Neural-network predictions for real and hypothetical materials (not first-principles results).

Formula	Space group	Theory	Remark	Result
glassy SiAlOxNy (Si:Al = 66:34, O:N = 62:38)	-	ML-r²SCAN	a learned potential made the glass	ΔE_f -2.18 eV atom⁻¹
amorphous SiO2/HfO2 interface modified by an oxide layer of 50 at.% Nd and 50 at.% Nb on a cation basis	-	ML-r²SCAN	a learned potential made the glass; this method failed a lab check; the HfO2 is largely crystalline	shift in threshold voltage -0.311 V
Se4S3	R3m	ML-HSE	-	estimated band-gap energy 2.47 eV
HfBeGaCuRu	Cm	ML-r²SCAN	-	bulk modulus B_0 163 GPa